compound & symmetry & case & method & work function [eV] \\
\hline
Pd2GaGe2 (0001) & P-3m1 & - & ML-r²SCAN & 4.76 \\
BiFe4Zn8 (001) & I4/mmm & - & ML-r²SCAN & 4.17 \\
LaSn2Zn3 (10-11) & P6/mmm & - & ML-r²SCAN & 4.04 \\
TaVPd6 & P4/mmm & (110) surface & ML-r²SCAN & 4.41 \\
PaSb (100) & Fm-3m & - & ML-PBEsol & 3.64 \\
Y2Ta3Sb4 & P21/c & (011) surface & ML-r²SCAN & 3.84 \\
La4PtGa4 (11-2) & C2/m & - & ML-r²SCAN & 3.18 \\
Nb6C & P-31m & (10-11) surface & ML-r²SCAN & 3.62 \\